Within ML-r²SCAN, Cu15 Ni3 Pt5 Ta2 in No. 8 is found to have a states at the Fermi level of 0.392 per eV per atom. Mg2 Ni1 Rh1 in No. 166 was studied in ML-r²SCAN, where its states at the Fermi level equals 0.397 per eV per atom. Ba1 Mo1 Sb1 in No. 198 was studied in ML-r2SCAN+rVV10, where its states at the Fermi level equals 0.575 per eV per atom. Al6 La1 Y1 in No. 25 was studied in ML-r²SCAN, where its states at the Fermi level equals 0.347 per eV per atom. Within ML-r²SCAN, Al5 Pd1 Sr1 in No. 123 is found to have a states at the Fermi level of 0.258 per eV per atom. Within ML-r²SCAN, La23RhAl72 in P-6m2 is found to have a states at the Fermi level of 0.343 per eV per atom. Cu1 La1 Si3 in No. 65 was studied in ML-r²SCAN, where its states at the Fermi level equals 0.250 per eV per atom. Within ML-r²SCAN, In1 Ru2 V1 in No. 225 is found to have a states at the Fermi level of 0.139 per eV per atom. Zn3Ir in Immm was studied in ML-r²SCAN, where its states at the Fermi level equals 0.271 per eV per atom. ordered LaIn₂.₅Ga₀.₅ in No. 38 was studied in ML-r²SCAN, where its states at the Fermi level equals 0.392 per eV per atom. Rh5 Sc1 Zr2 in No. 55 was studied in ML-r²SCAN, where its states at the Fermi level equals 0.578 per eV per atom. Within ML-r²SCAN, Cu21 Ga6 Pb2 Rh3 in No. 123 is found to have a states at the Fermi level of 0.339 per eV per atom. Bi1 Co1 Ti1 Zr3 in No. 156 was studied in ML-r²SCAN, where its states at the Fermi level equals 0.80 per eV per atom. Within ML-r²SCAN, Cr1 Hf2 Ni9 in No. 123 is found to have a states at the Fermi level of 0.590 per eV per atom. As1 Pt1 Sb3 V1 in No. 11 was studied in ML-r²SCAN, where its states at the Fermi level equals 0.340 per eV per atom. Within ML-r²SCAN, ZrMo4 in C2/m is found to have a states at the Fermi level of 0.557 per eV per atom.